Values estimated by a neural network for materials that may not exist (not simulated directly):

amorphous zinc aluminum indium oxide (Al/(Zn+Al+In) = 0.17, In/(Zn+Al+In) = 0.09)
functional: ML-r²SCAN+rVV10
remark: a learned potential made the glass
mass per unit volume: 5.2 g cm⁻³